Calculated results with some random noise added

When a single C atom replacing O paired with one Ti atom in place of a host Hf atom at nearest-neighbour distance in o-HfO2 [Pca21] is calculated with approximate HSE06 (remark: the host may rearrange around C_O–Ti_Hf(+4)), the transition level above valence band (+4/+2) is 2.1 eV.